Machine-learning estimates (not calculations):

Calculations on Cu2Sn2PdRu5Rh7 in R3m with ML-HSE yield a predicted band-gap energy of 0.00 eV.

Calculations on Ba2As2IrRhF2 in P4mm with ML-HSE yield a predicted band-gap energy of 0.00 eV.

Calculations on Li2Zn2W2O9 in P-3c1 with ML-HSE yield a predicted band-gap energy of 4.46 eV.

With ML-HSE, we obtain for Pd2AuSe3 in P-3m1 a predicted band-gap energy of 0.00 eV.

Calculations on Ba2Np5Mo3O20 in R3 with ML-HSE yield a predicted band-gap energy of 1.14 eV.

Calculations on K3Ag2S6O2 in Cmcm with ML-HSE yield a predicted band-gap energy of 0.17 eV.

With ML-HSE, we obtain for Zr3Se4 in P63/m a predicted band-gap energy of 0.00 eV.

Calculations on TlAl3S4 in P63/mmc with an ML model of an optimally tuned hybrid with spin-orbit coupling yield a predicted band-gap energy of 2.40 eV.

Calculations on Cd8Ge3PbS16 in I-42m with ML-HSE yield a predicted band-gap energy of 1.73 eV.

Calculations on InS2 in P-421c with ML-HSE yield a predicted band-gap energy of 1.71 eV.

With an ML model of an optimally tuned hybrid with spin-orbit coupling, we obtain for Cu4Ge4Te6As2S7 in Cmc21 a predicted band-gap energy of 0.95 eV.

With ML-HSE, we obtain for CaAl2Sn in P4/mmm a predicted band-gap energy of 0.00 eV.